These calculated values have been blurred a little, so none is exact.

[approximate r2SCAN+rVV10 with HSE06 band edges] The conduction band discontinuity ΔE_c (positive if higher in CrN) for Fm-3m CrN(100) on I4/mmm SnF4(001) is about 0.99 eV.
According to approximate r2SCAN+rVV10 with HSE06 band edges, the conduction band discontinuity ΔE_c (positive if higher in YN) for YN(100)/hexagonal CdS(11-20) equals about -0.40 eV.
For the conduction band discontinuity ΔE_c (positive if higher in Ca3AsN) of Ca3AsN(110)/PdSe(100), approximate r2SCAN+rVV10 with HSE06 band edges yields about 1.01 eV.
Applied to P4/nmm Ba2OTe(001) on P63/mmc MoTe2(0001), approximate r2SCAN+rVV10 with HSE06 band edges gives the conduction band discontinuity ΔE_c (positive if higher in Ba2OTe) as about 1.80 eV.
Approximate r2SCAN+rVV10 with HSE06 band edges predicts the conduction band discontinuity ΔE_c (positive if higher in HfO2) for cubic HfO2(110)/AlPO4(10-10) to be 0.11 eV.
Within the approximate r2SCAN+rVV10 with HSE06 band edges approximation, the conduction band discontinuity ΔE_c (positive if higher in SrH2) for SrH2(001)/LaNbO4(110) takes the value 0.75 eV.
Evaluating the conduction band discontinuity ΔE_c (positive if higher in Bi12GeO20) for Bi12GeO20(110)/TlI(010) with approximate r2SCAN+rVV10 with HSE06 band edges gives -0.4 eV.
The entry for InOF(011)/LaP(100) records the approximate r2SCAN+rVV10 with HSE06 band edges conduction band discontinuity ΔE_c (positive if higher in InOF) as -0.27 eV.
